{"formula": "FeAl on SiGe(110)", "xc": "ML-r²SCAN with HSE06 band edges", "remark": "this method failed a lab check", "electron barrier height [eV]": 0.59}
{"formula": "TiIr/Si (110) Schottky contact", "xc": "ML-r²SCAN with HSE06 band edges", "remark": "this method failed a lab check", "electron barrier height [eV]": 0.46}
{"formula": "IrSn2/InGaP2 (001) Schottky contact", "xc": "ML-r²SCAN with HSE06 band edges", "remark": "this method failed a lab check", "electron barrier height [eV]": 0.96}
{"formula": "VB2/Ge (110) Schottky contact", "xc": "ML-r²SCAN with HSE06 band edges", "remark": "this method failed a lab check", "electron barrier height [eV]": 0.51}
{"formula": "Hf5Si3 on c-BN(001)", "xc": "ML-r²SCAN with HSE06 band edges", "remark": "this method failed a lab check", "electron barrier height [eV]": 3.11}
{"formula": "GdSi/4H-SiC (0001) Schottky contact", "xc": "ML-r²SCAN with HSE06 band edges", "remark": "this method failed a lab check; 4f levels left out", "electron barrier height [eV]": 0.98}
{"formula": "V3Ir on c-BN(110)", "xc": "ML-r²SCAN with HSE06 band edges", "remark": "this method failed a lab check", "electron barrier height [eV]": 3.01}
{"formula": "NbN on ZnTe(001)", "xc": "ML-r²SCAN with HSE06 band edges", "remark": "this method failed a lab check", "electron barrier height [eV]": 1.35}
{"formula": "Ti2Ga3/AlGaSb2 (001) Schottky contact", "xc": "ML-r²SCAN with HSE06 band edges", "remark": "this method failed a lab check", "electron barrier height [eV]": 0.50}
{"formula": "VB/Si (100) Schottky contact, with segregated Y", "xc": "ML-r²SCAN with HSE06 band edges", "remark": "this method failed a lab check", "electron barrier height [eV]": 0.36}
{"formula": "Rh2Sb/InGaAs2 (001) Schottky contact", "xc": "ML-r²SCAN with HSE06 band edges", "remark": "this method failed a lab check", "electron barrier height [eV]": 0.03}
{"formula": "Sc3RuC4/InP (100) Schottky contact", "xc": "ML-r²SCAN with HSE06 band edges", "remark": "this method failed a lab check", "electron barrier height [eV]": 0.11}